Formula	Theory	Interfacial energy γ [J/m2]
Ni3Si/SiGe(001) interface	ML-r2SCAN	0.92
ScRh on Ge(001)	ML-r2SCAN	0.59
Au on CdSe(000-1)	ML-r2SCAN	0.64
RuO2/4H-SiC(000-1) interface	ML-r2SCAN	-3.48
Ti2N/3C-SiC(110) interface	ML-r2SCAN	1.97
VSn2/Cd2SeTe(001) interface	ML-r2SCAN	0.54
Yb/6H-SiC(000-1) interface	ML-r2SCAN	1.13
Zr2Ni/InAs(110) interface	ML-r2SCAN	-0.54
RhGa/O-terminated diamond(001) interface	ML-r2SCAN	-1.63
YZn/diamond(111) interface	ML-r2SCAN	2.39
PtSn/InGaAs2(110) interface	ML-r2SCAN	0.71
YH2/Ge(110) interface	ML-r2SCAN	0.25
Zr5Si3 on AlN(10-10)	ML-r2SCAN	2.06
TiCu2Al/ZnO(0001) interface	ML-r2SCAN	-1.66
Ta3B4/H-terminated diamond(111) interface	ML-r2SCAN	1.82
YNi3 on GaN(10-10)	ML-r2SCAN	0.67
ScAg/AlN(10-10) interface	ML-r2SCAN	0.78
RhSb/Ge(001) interface	ML-r2SCAN	0.63
Y/O-terminated diamond(001) interface	ML-r2SCAN	-7.06
ScIr2 on GaAs(001)	ML-r2SCAN	0.41
ScAu on BeTe(001)	ML-r2SCAN	0.03
NbPt2/BAs(001) interface	ML-r2SCAN	1.23
LaPd5 on Ge(001)	ML-r2SCAN	-0.54
Mo/6H-SiC(0001) interface	ML-r2SCAN	1.85